Rough figures, taken from calculations and perturbed at random.

In the case of a Σ5(210) copper grain boundary with oxygen segregated to interstitial site 2 in a 2-fold supercell, the segregation energy normalised per defect from approximate HSE06 (Ansatz, on a learned potential's structure, coarse mesh) is about -0.91 eV.
At the approximate r²SCAN (Ansatz, on a learned potential's structure, mesh ang: 24, spin orbit: True) level, the segregation energy normalised per defect for a Σ11(113) grain boundary in Ir with Si for its tight atom is about -0.1 eV.
For a Σ13(510) boundary in tungsten decorated with phosphorus at interstitial void 3, the approximate r²SCAN (VASP, on a learned potential's structure, cutoff ev: 450, mesh ang: 32, semicore: True) segregation energy normalised per defect is -2.10 eV.
Based on approximate r²SCAN (Ansatz, relaxing), the segregation energy normalised per defect for a (10-13) grain boundary in Ru with interstitial C at site 1 and substitutional C at the tight site is estimated at about 0.07 eV.
